# Approximate values from a learned model for real and hypothetical materials (not simulated directly)

Crystal; Space group; Case; Functional; Remark; Result
Zn6Co9Ir2RhS24; R-3m; neutral S vacancy, S-rich; ML-HSE06+D3; -; energy of formation 2.93 eV
Si with an amorphous La0.9Mg0.1O1.45 overlayer; -; -; ML-r2SCAN with hybrid band edges; "a learned potential made the glass; this method failed a lab check"; CBO (barrier for electrons) 1.83 eV